1. amorphous Al50Si39Sr11 oxide: ML-r2SCAN meta-GGA (remark: a learned potential made the glass) predicted gap with tail states 4.38 eV
2. amorphous La50As27Al15Ta8 oxide: ML-HSE06 hybrid DFT (remark: a learned potential made the glass) predicted gap with tail states 5.15 eV
3. a-As₅₉S₂₉Se₁₂: ML-r2SCAN+D3 (remark: a learned potential made the glass) predicted gap without tail states 1.68 eV
4. a-Mg₀.₆₉Si₀.₃₁O₁.₃₁: ML-r2SCAN meta-GGA (remark: a learned potential made the glass) predicted gap with tail states 3.99 eV
5. a-Ga₀.₇₈Y₀.₁₅Sr₀.₀₇O₁.₄₆₅: ML-r2SCAN meta-GGA (remark: a learned potential made the glass) predicted gap with tail states 3.40 eV
6. amorphous Ti62Si34Al4 oxynitride with 31% N: ML-HSE06 hybrid DFT (remark: a learned potential made the glass) predicted gap with tail states 2.92 eV
7. a-Ga₁₇Te₈₃: ML-HSE06 hybrid DFT (remark: a learned potential made the glass) predicted gap without tail states 1.22 eV
8. amorphous Si10Ge6S52Te32: ML-HSE06 hybrid DFT (remark: a learned potential made the glass) predicted gap without tail states 1.96 eV
9. amorphous As29Si18Sb9Te40Se4: ML-HSE06 hybrid DFT (remark: a learned potential made the glass) predicted gap without tail states 1.60 eV
10. a-Ga₀.₈₇Mg₀.₁₃O₁.₄₃₅: ML-HSE06 hybrid DFT (remark: a learned potential made the glass) predicted gap with tail states 4.11 eV
11. a-SiMgSrOxNy (Si:Mg:Sr = 54:39:7, O:N = 84:16): ML-r2SCAN meta-GGA (remark: a learned potential made the glass) predicted gap with tail states 3.54 eV
12. a-TeSrOxNy (Te:Sr = 68:32, O:N = 60:40): ML-r2SCAN meta-GGA (remark: a learned potential made the glass) predicted gap with tail states 1.98 eV
13. amorphous Sb95Ti5 oxynitride with 28% N: ML-r2SCAN meta-GGA (remark: a learned potential made the glass) predicted gap with tail states 1.97 eV
14. a-Ti₀.₇₉Ge₀.₂₁O₂: ML-r2SCAN meta-GGA (remark: a learned potential made the glass) predicted gap with tail states 2.89 eV
15. amorphous Mg63Si37 oxynitride with 12% N: ML-HSE06 hybrid DFT (remark: a learned potential made the glass) predicted gap with tail states 4.32 eV
16. a-SiLaOxNy (Si:La = 88:12, O:N = 89:11): ML-r2SCAN meta-GGA (remark: a learned potential made the glass) predicted gap with tail states 3.75 eV
17. a-Sb₁₁Se₉Si₁₈Te₆₂: ML-HSE06 hybrid DFT (remark: a learned potential made the glass) predicted gap without tail states 1.62 eV
18. a-SiAlOxNy (Si:Al = 97:3, O:N = 75:25): ML-HSE06 hybrid DFT (remark: a learned potential made the glass) predicted gap with tail states 4.86 eV
19. amorphous Mg47Si32La21 oxide: ML-HSE06 hybrid DFT (remark: a learned potential made the glass) predicted gap with tail states 5.38 eV
20. a-Si₀.₉₇La₀.₀₃O₁.₉₈₅: ML-r2SCAN meta-GGA (remark: a learned potential made the glass) predicted gap with tail states 5.10 eV
21. amorphous Ta62La17Al14Si7 oxide: ML-r2SCAN meta-GGA (remark: a learned potential made the glass) predicted gap with tail states 3.82 eV
22. a-As₁₇Se₄₉Te₃₄: ML-r2SCAN+D3 (remark: a learned potential made the glass) predicted gap without tail states 1.18 eV
23. amorphous Ga19S57Se24: ML-r2SCAN+D3 (remark: a learned potential made the glass) predicted gap without tail states 1.40 eV
24. amorphous Si46Cr42Sr12 oxide: ML-r2SCAN meta-GGA (remark: a learned potential made the glass) predicted gap with tail states 2.74 eV
25. amorphous Si60Ta24Ti16 oxynitride with 11% N: ML-HSE06 hybrid DFT (remark: a learned potential made the glass) predicted gap with tail states 3.70 eV
26. a-Sr₀.₅₈Al₀.₂₇Si₀.₀₉Ti₀.₀₆O₁.₂₈₅: ML-r2SCAN meta-GGA (remark: a learned potential made the glass) predicted gap with tail states 3.62 eV
27. amorphous Si36La33Mg31 oxynitride with 23% N: ML-r2SCAN meta-GGA (remark: a learned potential made the glass) predicted gap with tail states 3.07 eV
28. SiO2-La2O3 glass (molar ratio 96.4:3.6): ML-r2SCAN meta-GGA (remark: a learned potential made the glass) predicted gap with tail states 4.86 eV
29. a-SiYOxNy (Si:Y = 60:40, O:N = 68:32): ML-HSE06 hybrid DFT (remark: a learned potential made the glass) predicted gap with tail states 4.49 eV
30. a-Ga₁₈Ge₁₂Se₂₄Si₂₁Te₂₅: ML-r2SCAN+D3 (remark: a learned potential made the glass) predicted gap without tail states 1.49 eV
31. a-SiScOxNy (Si:Sc = 96:4, O:N = 60:40): ML-HSE06 hybrid DFT (remark: a learned potential made the glass) predicted gap with tail states 4.28 eV
32. a-S₆₁Sb₁₇Te₂₂: ML-r2SCAN+D3 (remark: a learned potential made the glass) predicted gap without tail states 1.28 eV